## BaAgCuSiTe₄ (P3₁), at 300 K
ML-r²SCAN results
lattice thermal conductivity without isotope scattering: 0.60 W/(m·K)